Estimated by a model fitted to DFT

Task: estimate the surrogate r2SCAN+rVV10 result for P-3m1 SiTe2(0001) on P-3m1 Sc2C(01-11).
Answer: work of separation W_sep 1.8 J/m2

Task: estimate the surrogate r2SCAN+rVV10 result for hexagonal Tm(10-10) with a cubic Nb3Ge(100) overlayer.
Answer: work of separation W_sep 3.2 J/m2

Task: estimate the surrogate r2SCAN+rVV10 result for cubic KMgH3(110) with a cubic Ta(110) overlayer (remark: this method failed a lab check: work of separation).
Answer: work of separation W_sep 1.7 J/m2

Task: estimate the surrogate r2SCAN+rVV10 result for cubic YSb(100) with a cubic YAg(111) overlayer.
Answer: work of separation W_sep 1.5 J/m2

Q: What does surrogate r2SCAN+rVV10 give for hexagonal Lu(0001) with an orthorhombic BaPd(111) overlayer?
A: The work of separation W_sep is 2.1 J/m2.

Q: What does surrogate r2SCAN+rVV10 give for Fm-3m Al(100) on R-3m MgCN2(11-20) (remark: this method failed a lab check: work of separation)?
A: The work of separation W_sep is 0.4 J/m2.

Task: estimate the surrogate r2SCAN+rVV10 result for cubic CoSi2(111) with a tetragonal WSi2(001) overlayer.
Answer: work of separation W_sep 3.2 J/m2

Q: What does surrogate r2SCAN+rVV10 give for cubic PtIn2(110) with a cubic VRh3(111) overlayer?
A: The work of separation W_sep is 3.1 J/m2.

Q: What does surrogate r2SCAN+rVV10 give for cubic Fe(110) with a tetragonal CoPt(100) overlayer?
A: The work of separation W_sep is 4.4 J/m2.

Q: What does surrogate r2SCAN+rVV10 give for tetragonal Rb2HgO2(001) with a cubic BaSnO3(100) overlayer?
A: The work of separation W_sep is 1.7 J/m2.

Task: estimate the surrogate r2SCAN+rVV10 result for cubic InP(110) with a cubic CuAu3(100) overlayer (remark: this method failed a lab check: work of separation).
Answer: work of separation W_sep 1.7 J/m2

Task: estimate the surrogate r2SCAN+rVV10 result for cubic Cr(110) with a cubic Mo3Al2C(110) overlayer.
Answer: work of separation W_sep 3.7 J/m2

Q: What does surrogate r2SCAN+rVV10 give for cubic TaC(100) with a tetragonal ZrSiS(001) overlayer?
A: The work of separation W_sep is 0.8 J/m2.

Task: estimate the surrogate r2SCAN+rVV10 result for tetragonal Ta2Ni(101) with a rhombohedral Pd20Te7(01-12) overlayer.
Answer: work of separation W_sep 4.1 J/m2

Q: What does surrogate r2SCAN+rVV10 give for orthorhombic Ba3P4(100) with a tetragonal Ba2Nb5O9(001) overlayer (remark: this method failed a lab check: work of separation)?
A: The work of separation W_sep is 0.9 J/m2.

Task: estimate the surrogate r2SCAN+rVV10 result for Im-3m Ta(110) on I-42d AgInSe2(101) (remark: this method failed a lab check: work of separation).
Answer: work of separation W_sep 2.8 J/m2

Task: estimate the surrogate r2SCAN+rVV10 result for orthorhombic Pd7Se4(010) with a hexagonal YSi2(10-10) overlayer.
Answer: work of separation W_sep 2.8 J/m2

Q: What does surrogate r2SCAN+rVV10 give for orthorhombic LaYO3(100) with a cubic SrF2(110) overlayer?
A: The work of separation W_sep is 1 J/m2.

Task: estimate the surrogate r2SCAN+rVV10 result for Cmc21 BaZnF4(010) on I4/mmm Nd2O2Te(103).
Answer: work of separation W_sep 0.7 J/m2

Q: What does surrogate r2SCAN+rVV10 give for orthorhombic ScAlO3(001) with a rhombohedral LiPb(10-11) overlayer (remark: this method failed a lab check: work of separation)?
A: The work of separation W_sep is 1.1 J/m2.

Q: What does surrogate r2SCAN+rVV10 give for cubic HfMo2(100) with a tetragonal YSi2(001) overlayer?
A: The work of separation W_sep is 4.6 J/m2.

Q: What does surrogate r2SCAN+rVV10 give for cubic Nb3Al2C(100) with a hexagonal MoP(10-10) overlayer?
A: The work of separation W_sep is 3.4 J/m2.

Q: What does surrogate r2SCAN+rVV10 give for tetragonal SnO2(101) with an orthorhombic LaFeO3(110) overlayer?
A: The work of separation W_sep is 2 J/m2.

Task: estimate the surrogate r2SCAN+rVV10 result for hexagonal BaAg5(11-21) with a cubic LuIr2(100) overlayer.
Answer: work of separation W_sep 2.6 J/m2

Task: estimate the surrogate r2SCAN+rVV10 result for a film of Ta(110) on Al-terminated AlB2(0001) (remark: this method has passed no lab check, and failed one on pairs that react).
Answer: work of separation W_sep 4.5 J/m2

Task: estimate the surrogate r2SCAN+rVV10 result for Im-3m W(111) on Pm-3m YZn(110).
Answer: work of separation W_sep 3.4 J/m2

Task: estimate the surrogate r2SCAN+rVV10 result for orthorhombic SrV2O6(001) with a monoclinic Pt3Si(11-1) overlayer (remark: this method failed a lab check: work of separation).
Answer: work of separation W_sep 1 J/m2

Q: What does surrogate r2SCAN+rVV10 give for a film of CoAl(110) on rutile-structured SiO2(100) (remark: this method failed a lab check: a work of adhesion's change between two substrates)?
A: The work of separation W_sep is 0.4 J/m2.

Task: estimate the surrogate r2SCAN+rVV10 result for R-3m MoB2(10-14) on Fm-3m InTe(111).
Answer: work of separation W_sep 1.5 J/m2

Q: What does surrogate r2SCAN+rVV10 give for cubic SrTl(110) with a hexagonal Pt2Ge(10-11) overlayer?
A: The work of separation W_sep is 2.6 J/m2.

Q: What does surrogate r2SCAN+rVV10 give for tetragonal IrO2(101) with a cubic Rh(100) overlayer?
A: The work of separation W_sep is 3.4 J/m2.

Task: estimate the surrogate r2SCAN+rVV10 result for orthorhombic ThSe2(001) with a cubic LuPd(110) overlayer (remark: this method failed a lab check: work of separation).
Answer: work of separation W_sep 1.6 J/m2